Machine-learned estimates follow: all values approximate what the named method would give, and none is a calculation or measurement. Some random noise has been added.

Q: What is the ML-predicted DFT-r2SCAN segregation energy for substitutional S on the Si site located at the Si(111)/ScZn12 boundary (remark: an idealized interface)? A: about -1.6 eV.
We report the ML-predicted DFT-HSE06 binding energy of the added interstitial for the complex formed when the Fe_i defect joins a cluster of four S substituted next to a vacancy in diamond cubic Si (Fd-3m) (remark: all defects neutral) as 1.3 eV.
Our ML-predicted r²SCAN+rVV10 estimate of the interfacial work of separation for Ni(111) bonded to WO3(010) (monoclinic tungsten trioxide type) with C at a coverage of 1/2 ML in between (remark: this method failed a lab check: a work of adhesion's change between two substrates) is 0.60 J m-2.
The value we adopt for the ML-predicted DFT-HSE06 binding energy E<sub>b</sub> (energy cost of separating the pair) for neutral defects of a defect pair of silicon incorporated on the sulfur sublattice and chlorine incorporated on the sulfur sublattice in 2H-moly disulfide (P6<sub>3</sub>/mmc, hexagonal) is about 1.0 eV.
Evaluating the pair binding energy (positive means attraction) for neutral pair from neutral constituents for a nearest-neighbor Cu(Si)–H(i) pair in zinc-blende SiGe (an ordered alloy) with ML-predicted DFT-HSE06 gives 1.82 eV.
The binding energy (positive if they attract) (between neutral defects) for interstitial F next to interstitial Ru in cubic BAs (F-43m), according to ML-predicted DFT-HSE06, is 1.7 eV.
